Machine-learning estimates, not calculations

Crystal	Symmetry	System	Theory	E$_b$ (Cd$_{\mathrm{Hf}}$′ + Na$_{\mathrm{i}}^{•}$ → (Cd$_{\mathrm{Hf}}$-Na$_{\mathrm{i}}$)$^{×}$, positive = bound) [eV]
HfZrO$_4$	Pc, No. 7	complex of a Cd-for-Hf substitution and a Na interstitial (Cd$_{\mathrm{Hf}}$–Na$_{\mathrm{i}}$), an ordered alloy	surrogate HSE06	0.56